| Compound | Symmetry | System | Theory | Remark | Result |
|---|---|---|---|---|---|
| Li2ZrS3 | C2/m | S vacancy | ML-r2SCAN+rVV10 with HSE06 band edges | further charges may be stable | acceptor ionization energy (0/-) 2.43 eV |
| orthorhombic cesium indium antimonide (Cs<sub>2</sub>InSb<sub>2</sub>) | #62 | (100) face | ML-r2SCAN+rVV10 | - | E<sub>surf</sub> 0.25 J/m2 |
| cubic Mg-Rh-Zn compound MgRhZn<sub>2</sub> | #216 | (331) face | ML-r²SCAN | - | work function φ 4.02 eV |
| Si<sub>0.58</sub>La<sub>0.28</sub>Ga<sub>0.14</sub>O<sub>1.79</sub> glass | - | - | ML-r2SCAN+rVV10 | a learned potential made the glass | gravimetric density 3.93 g/cm^3 |
| Sn(100)–zircon-type ZrSiO<sub>4</sub>(101) interface | - | - | ML-r2SCAN+rVV10 with HSE06 band edges | - | n-type barrier height 2.75 eV |
| YSc6GeC2Se3 | P4/mmm | (100) surface | ML-r²SCAN | - | work function φ 3.10 eV |
| Ag5Au3Si2 | P4/mmm | neutral Si vacancy, Si-rich | ML-r²SCAN | - | energy of formation 0.06 eV |
| monoclinic ruthenium iridium sulfide (RuIrS<sub>4</sub>) | #14 | Ru vacancy migration, path: the easiest | ML-r2SCAN on a learned potential's paths | - | migration energy 3.43 eV |
| NaHg2O2Cl | P6222 | - | ML-r²SCAN | - | m<sub>e</sub>* 0.50 m_e |
| Sr<sub>0.5</sub>Ca<sub>0.5</sub>HfO<sub>3</sub>/YInO<sub>3</sub> interface, (001) orientation, at the in-plane lattice constant of SrTiO<sub>3</sub> | - | - | an ML model of a dielectric-dependent hybrid + spin-orbit coupling | this method failed a lab check | conduction band offset (YInO<sub>3</sub> relative to Sr<sub>0.5</sub>Ca<sub>0.5</sub>HfO<sub>3</sub>) -0.91 eV |
| monoclinic Rb<sub>3</sub>BeZn<sub>2</sub>Ag<sub>3</sub>Br<sub>12</sub> | #11 | - | ML-r2SCAN+rVV10 | - | hole effective mass m<sub>h</sub>* 2.61 m_e |
| trigonal BiCr(PO<sub>4</sub>)<sub>2</sub> | #164 | - | ML-r2SCAN+U | - | shear modulus μ 59 GPa |